These calculated values have been blurred a little, so none is exact

approximate HSE06 predicts that C occupying one O site and Si substituting for Hf side by side in HfO2 (Pca21) has an energy lowering upon pairing, C_O(+1) + Si_Hf(0) → C_O–Si_Hf(+1) of 3 eV. approximate HSE06 gives the 1NN complex of a single C atom replacing Ga with Ge occupying one Ga site in wurtzite GaN a charge-neutral pair binding energy of 0.4 eV. approximate HSE06 gives H_i, q = +1 in Al2O3 (corundum) a migration energy (in all three dimensions) of 1 eV. approximate HSE06 gives the Ge_Al-V_Al pair in 2H-AlN a location of ε(+1/0) above the valence band edge of 1.22 eV. approximate HSE06 predicts that a complex of the V_Si defect and P occupying one Si site at nearest-neighbour separation in 4H-SiC (remark: P_Si–v_Si can rearrange into a lower defect; v_Si can rearrange into a lower defect) has an energy lowering upon pairing, P_Si(+1) + v_Si(-1) → P_Si–v_Si(0) of 0.39 eV. approximate r2SCAN gives N hopping via vacancies in Si (Fd-3m) (diamond-cubic, on Si's site, paired with a vacancy of Si, charge 0, unpaired electrons: 1) (remark: The program warned of excitonic_instability at the lowest form or on the highest hop, so an electronic state may not be the lowest) a migration barrier (in all three dimensions) of 3.04 eV.